Rough figures, taken from calculations and perturbed at random

{"compound": "ferroelectric orthorhombic hafnium dioxide", "system": "Ta–Mg defect pair (Ta_Hf–Mg_Hf)", "method": "approximate DFT-HSE06", "remark": "some electrons of Mg_Hf–Ta_Hf(-5) may be the host's own; Mg_Hf–Ta_Hf(-5) may not be converged; some electrons of Mg_Hf–Ta_Hf(-6) may be the host's own; Mg_Hf–Ta_Hf(-6) may not be converged", "charge-state transition level (−5/−6) referenced to the VBM [eV]": 5.43}